Calculated results with some random noise added

{"compound": "cubic yttria", "space_group": "Ia-3", "system": "F_{O}–F_{O} center", "method": "approximate DFT-HSE06", "pairing energy for F_{O} (q = 0) + F_{O} (q = 0) ⇌ (F_{O}–F_{O}) (q = 0) (positive means attraction) [eV]": 0.71}
{"compound": "wurtzite gallium(III) nitride", "system": "Ge_{Ga}–F_{i} center", "method": "approximate DFT-HSE06", "remark": "F_i can rearrange into a lower defect", "pairing energy for Fermi level at the conduction band minimum (positive means attraction) [eV]": 0.11}
{"compound": "diamond cubic silicon", "system": "Zn_{Si}–Na_{i} center", "method": "approximate DFT-HSE06", "pairing energy for neutral pair from neutral constituents (positive means attraction) [eV]": 1.62}
{"compound": "HfO2 (hafnia)", "space_group": "Pca21", "system": "Sc_{Hf}–Ti_{Hf} center", "method": "approximate DFT-HSE06", "pairing energy for Sc_{Hf} (q = -1) + Ti_{Hf} (q = 0) ⇌ (Sc_{Hf}–Ti_{Hf}) (q = -1) (positive means attraction) [eV]": -0.01}
{"compound": "cuprite (copper(I) oxide)", "system": "Na_{Cu}–Va_{Cu} center", "method": "approximate DFT-HSE06", "remark": "the host may rearrange around v_Cu(0)", "pairing energy for neutral pair from neutral constituents (positive means attraction) [eV]": 0.15}
{"compound": "α-aluminum oxide", "system": "Ca_{Al}–Zr_{Al} center", "method": "approximate DFT-HSE06", "pairing energy for Ca_{Al} (q = -1) + Zr_{Al} (q = 0) ⇌ (Ca_{Al}–Zr_{Al}) (q = -1) (positive means attraction) [eV]": 0.32}
{"compound": "α-quartz silicon dioxide", "system": "C_{O}–Sn_{Si} center", "method": "approximate DFT-HSE06", "remark": "C_O–Sn_Si(+2) may not be converged; the host may rearrange around C_O–Sn_Si(+2)", "pairing energy for C_{O} (q = +2) + Sn_{Si} (q = 0) ⇌ (C_{O}–Sn_{Si}) (q = +2) (positive means attraction) [eV]": 2.53}
{"compound": "rhombohedral LAO", "system": "Si_{Al}–Va_{La} center", "method": "approximate DFT-HSE06", "remark": "the host may rearrange around Si_Al–v_La(+1)", "pairing energy for Si_{Al} (q = +1) + Va_{La} (q = 0) ⇌ (Si_{Al}–Va_{La}) (q = +1) (positive means attraction) [eV]": 0}